Machine-learning estimates, not calculations

At the surrogate r²SCAN+rVV10 level, P63/mmc ZrNi3(10-10) on P63/mmc Pr(0001) shows an interface separation energy of 3.24 J/m².
According to surrogate r²SCAN+rVV10, KSmS₂(101̄1) (R3̄m)/PtS₂(0001) (P3̄m1) has an interface separation energy of 0.28 J/m².
According to surrogate r²SCAN+rVV10, Mo₃Ge(100) (Pm3̄n)/RuGe(110) (P2₁3) (remark: this method failed a lab check: work of separation) has an interface separation energy of 3.78 J/m².
At the surrogate r²SCAN+rVV10 level, Ti₅Si₄(001) (P4₁2₁2)/Zr₂InN(0001) (P6₃/mmc) shows an interface separation energy of 3.37 J/m².
According to surrogate r²SCAN+rVV10, MoP(101̄1) (P6̄m2)/LaBi(100) (Fm3̄m) has an interface separation energy of 1.84 J/m².
At the surrogate r²SCAN+rVV10 level, K2NiF4-structured Sr₂TiO₄(001) with a Mg(0001) overlayer (remark: this method failed a lab check: a work of adhesion's change between two substrates) shows a work of interfacial separation per unit area of 0.78 J/m².
According to surrogate r²SCAN+rVV10, Ti₃SiC₂(0001) (P6₃/mmc)/CoCr₂O₄(111) (Fd3̄m) (remark: this method failed a lab check: work of separation) has an interface separation energy of 3.37 J/m².
According to surrogate r²SCAN+rVV10, TaN(100) (Fm3̄m)/Ti₃SiC₂(101̄2) (P6₃/mmc) has an interface separation energy of 3.26 J/m².
At the surrogate r²SCAN+rVV10 level, NiS(101̄1) (R3m)/SnO₂(101) (P4₂/mnm) (remark: this method failed a lab check: work of separation) shows an interface separation energy of 1.29 J/m².
At the surrogate r²SCAN+rVV10 level, PdS(100) (P4₂/m)/TiPtSn(110) (F4̄3m) shows an interface separation energy of 2.5 J/m².
At the surrogate r²SCAN+rVV10 level, Pd₂₀Te₇(011̄2) (R3̄)/FeCo(110) (Pm3̄m) shows an interface separation energy of 2.85 J/m².
At the surrogate r²SCAN+rVV10 level, I4/m Zr5Te4(100) on Pm-3m VRh3(110) shows an interface separation energy of 2.95 J/m².
According to surrogate r²SCAN+rVV10, TmIn₃(100) (Pm3̄m)/ZrSiSe(001) (P4/nmm) has an interface separation energy of 0.95 J/m².
At the surrogate r²SCAN+rVV10 level, GaN(101̄0) (P6₃mc)/LaAlO₃(0001) (R3̄c) shows an interface separation energy of 1.7 J/m².
According to surrogate r²SCAN+rVV10, P42/mnm IrO2(110) on Pnnm CaCl2(100) (remark: this method failed a lab check: work of separation) has an interface separation energy of 1.52 J/m².
According to surrogate r²SCAN+rVV10, TaO₂(101) (P4₂/mnm)/InTe(111) (Fm3̄m) has an interface separation energy of 0.93 J/m².